{"compound": "CaMg9Ni3", "space_group": "No. 12", "system": "(101) slab", "method": "ML-DFT-r2SCAN", "WF [eV]": 3.52}
{"compound": "C2GaTl3", "space_group": "No. 12", "system": "(10-1) slab", "method": "ML-DFT-r2SCAN", "WF [eV]": 3.67}